Rough figures, taken from calculations and perturbed at random.

The short answer is that the approximate DFT-HSE06 (-2/-3) triple acceptor level above the valence band for the Sc_Hf-Vac_O complex in monoclinic HfO2 (P2_1/c) (remark: at or just beyond a band edge in HSE06) is about 6.5 eV.
What does approximate r2SCAN with HSE06 band edges give for the ΦBp of the MoNi3/GaAs(110) interface (remark: this method failed its lab check)? 0.0 eV.
The approximate DFT-HSE06 value of the pairing energy for neutral defects (isolated defects minus complex) for Si on Al's site next to Y on Al's site in alpha-Al2O3 (R-3c) is 1.16 eV.
Applied to the Zr_Hf-Vac_Hf complex in m-HfO2, approximate DFT-HSE06 gives the metastable (-2/-3) triple acceptor level below the conduction band as 3.41 eV.
What does approximate r2SCAN (VASP, on a learned potential's structure, cutoff ev: 450, mesh ang: 32, semicore: True) give for the per-defect segregation energy of the O-decorated Σ3(112) boundary in Mo (interstitial position 2, 3× supercell)? -1.54 eV.
Result for Sr on Hf's site next to Ta on Hf's site in HfO2 (Pca21) (remark: the host may rearrange around Sr_Hf–Ta_Hf(+1)), approximate DFT-HSE06 level, metastable (+1/0) donor level below the conduction band: about 4.88 eV.
Q: What is the approximate DFT-r2SCAN (0/-1) acceptor level above the valence band for the Sc_Hf-Si_Hf complex in ferroelectric orthorhombic HfO2? A: 0.4 eV.
System: the CdPSe3/ZrNI vdW heterojunction; functional: approximate r2SCAN+rVV10 with HSE06 band edges; conduction band offset Ec(top layer) − Ec(bottom layer): 0.3 eV.
With exchange and correlation described by approximate r2SCAN+rVV10 with HSE06 band edges, the valence band offset Ev(film) − Ev(substrate) for cubic CeO2(111)/rhombohedral YOF(0001) is about -0.65 eV.
This section concerns the Ti_Al-Zn_Al complex in AlN, whose pairing energy for Ti_Al⁰ + Zn_Al⁻¹ ⇌ (Ti_Al–Zn_Al)⁻¹ (isolated defects minus complex) in approximate DFT-r2SCAN is 0.1 eV.
The work per unit area to rigidly separate the interface that approximate r2SCAN+rVV10 assigns to monolayer SnS on Ti(0001) (remark: the sheet didn't stay whole) is 5.12 J/m^2.
With approximate DFT-HSE06, the pairing energy for EF = Ev + Eg/2 (isolated defects minus complex) for the Zn_Al-Zr_Al complex in AlN is 0.3 eV.
